{"compound": "sodium gallium amide", "space_group": "P2_1/c", "system": "neutral V_Ga, Ga-rich", "method": "ML-DFT-r2SCAN", "formation energy [eV]": 4.8}
{"compound": "Ti4C3O", "space_group": "Cmmm", "system": "neutral O vacancy, O-rich", "method": "ML-DFT-r2SCAN", "formation energy [eV]": 5.4}
{"compound": "BaLaAuS3", "space_group": "Cmcm", "system": "neutral V_Ba, Ba-rich", "method": "ML-DFT-r2SCAN", "formation energy [eV]": 6.7}
{"compound": "Er2RhGe3", "space_group": "P63/mmc", "system": "neutral Er vacancy, Er-rich", "method": "ML-DFT-r2SCAN", "formation energy [eV]": 3.9}